Every entry in this file is a machine-learned estimate of what the listed functional would return, not a calculated or measured result. Some random noise has been added.

According to surrogate HSE06, the pair stabilization energy (energy saved by combining two neutral defects into a neutral complex) for the nearest-neighbour pair of one S atom in an interstitial position and Au occupying one Si site in 3C-SiC equals 2.8 eV.
The pair stabilization energy (energy saved by combining two neutral defects into a neutral complex) that surrogate HSE06 assigns to N on the O sublattice with O at an interstitial site as its nearest neighbour in hafnon, HfSiO4 is about 1.6 eV.
System: the nearest-neighbour pair of the O monovacancy and an interstitial Sc atom in orthorhombic Si2N2O; functional: surrogate HSE06; pair dissociation energy (energy needed to split the neutral pair into isolated neutral defects): 2.6 eV.
For the first-neighbour pair formed by one Pt atom in an interstitial position and an extra Cl atom between lattice sites in monoclinic ZrO2, the surrogate HSE06 pair stabilization energy (energy saved by combining two neutral defects into a neutral complex) is 3.8 eV.
Surrogate HSE06 defect-pair binding energy for the V_Ti defect adjacent to Be occupying one Ti site in SrTiO3 (remark: all defects neutral): -0.1 eV.
The surrogate HSE06 number for the complex binding energy (sum of the two neutral formation energies minus that of the neutral pair) of an interstitial vanadium atom with a single C atom replacing O as its nearest neighbour in monoclinic HfO2 is 5.9 eV.
